Estimated by a model fitted to DFT

| compound | symmetry | system | functional | result |
|---|---|---|---|---|
| cuprite (Cu2O) | - | Mg_Cu-K_i pair | ML-HSE06 | binding energy in the neutral charge state -0.81 eV |
| crystalline InGaZnO4, with Ga and Zn ordered in rows | - | Ta substituting for Zn in the first coordination shell of an extra Co atom between lattice sites | ML-predicted HSE06 | binding energy when E_F lies at the valence band's top -1.97 eV |
| rhombohedral LaAlO3 | - | arsenic on the lanthanum site paired with zirconium on the aluminum site | ML-HSE06 | binding energy of the pair in charge state -1 0.79 eV |
| Si2N2O | Cmc21 | Mg_Si-N_O complex | ML-estimated HSE06 | neutral-state association energy 1.58 eV |
| diamond-cubic Ge | - | Ti on Ge's site next to a vacancy of Ge | ML-predicted HSE06 | complex binding energy with E_F at the conduction band's bottom 0.75 eV |
| polar orthorhombic HfO2 | Pca21 | P_O-Y_Hf pair | ML-predicted HSE06 | stabilization energy of the pair in P_O(+3) + Y_Hf(-1) → P_O–Y_Hf(+2) 0.73 eV |
| wurtzite ZnO | - | one Li atom in place of a host Zn atom as a nearest neighbour of the As-on-Zn substitution | ML-predicted HSE06 | binding energy for As_Zn(+3) + Li_Zn(-1) → As_Zn–Li_Zn(+2) 1.52 eV |
| diamond | - | first-neighbour pair formed by the O interstitial and S on the C sublattice | estimated HSE06 | binding energy (positive if they attract) (Fermi level at the valence band's top) 0.27 eV |
| β-Ga2O3 | C2/m | Be_i-Be_i pair | ML-estimated HSE06 | binding energy (attraction positive) for Be_i(+2) + Be_i(+2) → Be_i–Be_i(+4) -1.09 eV |
| w-AlN | - | Be on Al's site next to Ta on Al's site | ML-estimated HSE06 | binding energy for all-neutral constituents 4.11 eV |
| bulk 2H-MoS2 | - | nearest-neighbor pair of rhenium substituting for molybdenum and a boron atom occupying a molybdenum site | surrogate HSE06 | binding energy of the pair in charge state 0 0.42 eV |
| zinc-blende SiGe | - | first-neighbour pair formed by substitutional C on the Ge site and Bi at a site normally held by Ge, an ordered alloy | ML-predicted HSE06 | binding energy (positive if they attract) (Fermi level at the conduction band's bottom) 0.2 eV |
| baddeleyite (ZrO2) | - | nearest-neighbor pair of Ti replacing a Zr atom and Li replacing a Zr atom | estimated HSE06 | binding energy for all-neutral constituents 0.34 eV |
| CuAu-I ordered InGaAs2 | P-4m2 | nearest-neighbour configuration of Na substituting for Ga and the Nb_In substitutional defect, an ordered alloy | ML-predicted HSE06 | binding energy of the neutral pair 1.53 eV |
| hexagonal La2O3 | - | nearest-neighbor pair of Cu in place of one La atom and an Al atom occupying a La site | ML-predicted HSE06 | stabilization energy of the pair in Al_La(0) + Cu_La(-1) → Al_La–Cu_La(-1) 0.33 eV |
| 4H-SiC | - | Cl on C's site next to interstitial Cr | surrogate HSE06 | binding energy (positive if they attract) (Cl_C(+1) + Cr_i(0) → Cl_C–Cr_i(+1)) 1.51 eV |